According to ML-r2SCAN shifted to the HSE06 gap, Ca2Zn5Cu4CS5O6 in I-42m has a birefringence at 589 nm of 0.142.
At the ML-r2SCAN+rVV10 shifted to the HSE06 gap level, La1 S4 Si1 Tl1 in P-1, no. 2 shows a birefringence at 589 nm of 0.089.